Estimated by a model fitted to DFT

## tetragonal MnPt (001)/tetragonal MoO2 (100) junction
surrogate r²SCAN+rVV10 results
work of separation: 2.34 J/m²

## tetragonal Bi2O2Se (103)/rhombohedral RbLaSe2 (0001) junction
surrogate r²SCAN+rVV10 results
work of separation: 0.24 J/m²